Approximate values from a learned model for known or invented materials (not simulated directly):

[ML-r2SCAN+rVV10] amorphous Mo56Zr27Si17 oxynitride with 28% N (remark: a learned potential made the glass): formation energy per atom = -2.33 eV per atom
[ML-r²SCAN] cobalt-niobium-boron glass (90 at.% Co, 4 at.% Nb and 6 at.% B) (remark: a learned potential made the glass): formation energy per atom = 0.09 eV per atom
[ML-r²SCAN] amorphous Si54Ti28B18 (remark: a learned potential made the glass): formation energy per atom = -0.15 eV per atom
[ML-r2SCAN+rVV10] Ta18.4Sr17.7O63.8 glass (remark: a learned potential made the glass): formation energy per atom = -3.23 eV per atom
[ML-r2SCAN+rVV10] amorphous Sb48Mg46Ga6 oxide (remark: a learned potential made the glass): formation energy per atom = -2.14 eV per atom
[ML-r2SCAN+rVV10] Ge2SbTe6Se glass (remark: a learned potential made the glass): formation energy per atom = 0.02 eV per atom
[ML-r2SCAN+rVV10] silicon-carbon-oxygen-hydrogen glass (72 at.% Si, 6 at.% C, 9 at.% O and 13 at.% H, density 1.943 g/cm³) (remark: a learned potential made the glass): formation energy per atom = -0.10 eV per atom
[ML-r2SCAN+rVV10] tungsten-hydrogen glass (66 at.% W and 34 at.% H, density 2.086 g/cm³) (remark: a learned potential made the glass): formation energy per atom = 0.39 eV per atom
[ML-r2SCAN+rVV10] phosphorus-carbon-hydrogen glass (14 at.% P, 24 at.% C and 62 at.% H, density 1.384 g/cm³) (remark: a learned potential made the glass): formation energy per atom = -0.18 eV per atom
[ML-r²SCAN] iron-molybdenum-hafnium-silicon glass (71 at.% Fe, 15 at.% Mo, 10 at.% Hf and 4 at.% Si) (remark: a learned potential made the glass): formation energy per atom = 0.13 eV per atom
[ML-r2SCAN+rVV10] Al36.8La3.2O60 glass (remark: a learned potential made the glass): formation energy per atom = -3.28 eV per atom
[ML-r2SCAN+rVV10] Ta19.8Zn8.9Hf4.3O67 glass (remark: a learned potential made the glass): formation energy per atom = -2.87 eV per atom